Surrogate-model predictions for materials that may not exist (not simulated directly)

P-62m Pd2Si(0001) on P42/mnm GeO2(110)
functional: ML-r2SCAN+rVV10 with HSE06 band edges
remark: this method failed a lab check
electron barrier height: 0.26 eV

MgScInSe4 (space group Fd-3m)
functional: ML-r2SCAN and r2SCAN+rVV10
low-frequency dielectric constant: 12.8

Cd2Ge3Ta2O13 (space group P-1), (011) surface
functional: ML-r²SCAN
surface energy: 1.02 J/m^2

amorphous As45Hf55
functional: ML-r2SCAN+rVV10
remark: a learned potential made the glass
modulus of elasticity: 109 GPa

a-B-Ca-W-O-N (cation ratio B:Ca:W = 51:33:16, N/(N+O) = 0.23)
functional: ML-r2SCAN+rVV10
remark: a learned potential made the glass
modulus of elasticity: 61 GPa

triclinic Cu7Ni4Zn(110) surface (space group P-1, No. 2)
functional: an ML model of the study of adsorption in HSE06+D4 (starting from r2SCAN+rVV10's structures)
ΔE_ads of H (HSE06-D4): -0.69 eV

FePtY6 (space group C2/m)
functional: ML-HSE
estimated band gap: 0.00 eV

P6/mmm ThIr5(0001) on top of R-3m Sb2Te2Se(0001)
functional: ML-r2SCAN+rVV10 with HSE06 band edges
remark: this method failed a lab check
electron barrier height: -0.11 eV

cubic BeSe (beryllium selenide) (space group F-43m, No. 216), point defect Ni_{Be}
functional: ML-r2SCAN with HSE06 band edges
remark: further charges may be stable
charge-state transition level (-/0) referenced to the VBM: 2.24 eV

monoclinic I2K (space group C2/m, No. 12)
functional: ML-r2SCAN+rVV10
effective hole mass: 1.17 mₑ

tetragonal Lu2O5Pd2 (space group P42/m, No. 84), point defect O_{i}
functional: ML-HSE
remark: further charges may be stable
charge-state transition level (-/0) referenced to the VBM: 1.54 eV

Fm-3m BaSe(100) on I4/mmm XeF2(110), fit 3
functional: ML-r2SCAN+rVV10 with HSE06 band edges
barrier height for holes going from BaSe to XeF2: 2.61 eV